- Cs4Pu6InSbO24 (space group R-3m): ML-r2SCAN, quasi-harmonic to first order α<sub>V</sub>/3 at 300 K (r2SCAN) 8.2 ppm/K
- Y<sub>3</sub>GaC (space group Pm-3m): ML-r2SCAN, quasi-harmonic to first order α<sub>V</sub>/3 at 300 K (r2SCAN) 8.0 ppm/K
- zirconium tungstate (ZrW<sub>2</sub>O<sub>8</sub>) (space group Pmn2<sub>1</sub>): ML-r2SCAN, quasi-harmonic to first order α<sub>V</sub>/3 at 300 K (r2SCAN) 1.6 ppm/K
- Pr<sub>5</sub>UIr<sub>2</sub>N<sub>7</sub> (space group C2/m): ML-r2SCAN+rVV10, quasi-harmonic to first order α<sub>V</sub>/3 at 300 K (r2SCAN) 7.6 ppm/K
- titanium monoselenide (TiSe) (space group P6<sub>3</sub>/mmc): ML-r2SCAN, quasi-harmonic to first order α<sub>V</sub>/3 at 300 K (r2SCAN) 12.2 ppm/K
- Ho<sub>3</sub>ScO<sub>6</sub> (space group Ia-3): ML-r2SCAN α<sub>V</sub>/3 at 300 K 6.9 ppm/K
- Li2FeSiS4 (space group Pmn21): ML-r2SCAN α<sub>V</sub>/3 at 300 K 10.6 ppm/K
- ScNiZn4 (space group Pmma): ML-r2SCAN, quasi-harmonic to first order α<sub>V</sub>/3 at 300 K (r2SCAN) 15.5 ppm/K
- Sc2As (space group Pnma): ML-r2SCAN, quasi-harmonic to first order α<sub>V</sub>/3 at 300 K (r2SCAN) 11.5 ppm/K
- NbV<sub>2</sub>Ru (space group Fm-3m): ML-r2SCAN α<sub>V</sub>/3 at 300 K 6.3 ppm/K
- Cu<sub>4</sub>Nb<sub>2</sub>O<sub>9</sub> (space group P-3c1): ML-r2SCAN, quasi-harmonic to first order α<sub>V</sub>/3 at 300 K (r2SCAN) 9.8 ppm/K
- V<sub>6</sub>In<sub>2</sub>Ga<sub>3</sub>Ni<sub>9</sub> (space group P-3): ML-r2SCAN, quasi-harmonic to first order α<sub>V</sub>/3 at 300 K (r2SCAN) 11.2 ppm/K
- Ag<sub>2</sub>MgP<sub>2</sub>S<sub>6</sub> (space group C2/c): ML-r2SCAN, quasi-harmonic to first order α<sub>V</sub>/3 at 300 K (r2SCAN) 15.2 ppm/K
- Ba2Ra2Tb4Mg2IrO14 (space group Pnma): ML-r2SCAN, quasi-harmonic to first order α<sub>V</sub>/3 at 300 K (r2SCAN) 10.3 ppm/K
- Ba<sub>2</sub>SrTeO<sub>6</sub> (space group Fm-3m): ML-r2SCAN α<sub>V</sub>/3 at 300 K 10.3 ppm/K
- ThUC<sub>2</sub> (space group R-3m): ML-r2SCAN, quasi-harmonic to first order α<sub>V</sub>/3 at 300 K (r2SCAN) 6.6 ppm/K